ML estimates for possibly hypothetical materials (not calculations).

Within ML-DFT (r2SCAN), Bi₄Ge₃O₁₂ in I-43d is found to have an average LO phonon energy of 53 meV.
Within ML-r2SCAN+rVV10 and r2SCAN, LiBaSb in P-6m2 is found to have an average LO phonon energy of 18 meV.
Within ML-DFT (r2SCAN), Cs₂SeF₆ in P-3m1 is found to have an average LO phonon energy of 31 meV.
Ag₂InGaSe₄ in I-4 was studied in ML-r2SCAN+rVV10 and r2SCAN, where its average LO phonon energy equals 25 meV.
Within ML-DFT (r2SCAN), K₁₀Na₁₅Lu₂Tl₃O₂₀ in P2₁/c is found to have an average LO phonon energy of 44 meV.
SrCaBeP₂ in P4₂/nmc was studied in ML-r2SCAN+rVV10 and r2SCAN, where its average LO phonon energy equals 37 meV.
Within ML-DFT (r2SCAN), Ta2Ir2InSb in I-42d is found to have an average LO phonon energy of 29 meV.
Ba₂MgAs₂ in Ibam was studied in ML-r2SCAN+rVV10 and r2SCAN, where its average LO phonon energy equals 20 meV.
Li₃NbSe₄ in Cmmm was studied in ML-r2SCAN+rVV10 and r2SCAN, where its average LO phonon energy equals 31 meV.
SrPr₈Ni₃O₁₆ in Pnma was studied in ML-DFT (r2SCAN), where its average LO phonon energy equals 55 meV.
Within ML-DFT (r2SCAN), Zn₂P₂Se₇ in C2/m is found to have an average LO phonon energy of 23 meV.
Within ML-DFT (r2SCAN), Na₃B₃S₂O₄ in I-42d is found to have an average LO phonon energy of 46 meV.
Within ML-DFT (r2SCAN), Ba3Mn2O8 in Ccce is found to have an average LO phonon energy of 35 meV.
Within ML-DFT (r2SCAN), Y(OH)₃ in P6₃/m is found to have an average LO phonon energy of 65 meV.
Within ML-DFT (r2SCAN), YSn₂O₃Cl in Aea2 is found to have an average LO phonon energy of 44 meV.
Within ML-DFT (r2SCAN), CuInSiS₄ in I-4 is found to have an average LO phonon energy of 33 meV.
Na₆SBr₄ in P4/mnc was studied in ML-r2SCAN+rVV10 and r2SCAN, where its average LO phonon energy equals 26 meV.
Sr₇CaBe₄As₈ in Aea2 was studied in ML-r2SCAN+rVV10 and r2SCAN, where its average LO phonon energy equals 26 meV.
AlRhO₃ in R3m was studied in ML-DFT (r2SCAN), where its average LO phonon energy equals 88 meV.
Bi₂TeS₃O₃ in P422 was studied in ML-DFT (r2SCAN), where its average LO phonon energy equals 33 meV.
Ca₃Y₂O₅F₂ in I4/mmm was studied in ML-DFT (r2SCAN), where its average LO phonon energy equals 52 meV.
Within ML-r2SCAN+rVV10 and r2SCAN, C₁₄H₁₉NO₄ in P-1 is found to have an average LO phonon energy of 49 meV.
Ca₃SO₆ in R-3 was studied in ML-DFT (r2SCAN), where its average LO phonon energy equals 77 meV.
Within ML-DFT (r2SCAN), Sc₃InO₆ in R-3 is found to have an average LO phonon energy of 81 meV.
Within ML-r2SCAN+rVV10 and r2SCAN, Ba2Mg4AlIn2Bi3Se15 in P3 is found to have an average LO phonon energy of 19 meV.
CuInSnSe₄ in P-1 was studied in ML-r2SCAN+rVV10 and r2SCAN, where its average LO phonon energy equals 20 meV.
Within ML-r2SCAN+rVV10 and r2SCAN, LiCeNp₂Ag₂Se₆ in Imm2 is found to have an average LO phonon energy of 22 meV.
defect chalcopyrite HgAl₂Te₄ was studied in ML-r2SCAN+rVV10 and r2SCAN, where its average LO phonon energy equals 19 meV.
U(P₂S₆)₂ in I4₁/a was studied in ML-DFT (r2SCAN), where its average LO phonon energy equals 32 meV.
Within ML-DFT (r2SCAN), CaCuO2 in Pnma is found to have an average LO phonon energy of 56 meV.
B₆P in R-3m was studied in ML-DFT (r2SCAN), where its average LO phonon energy equals 81 meV.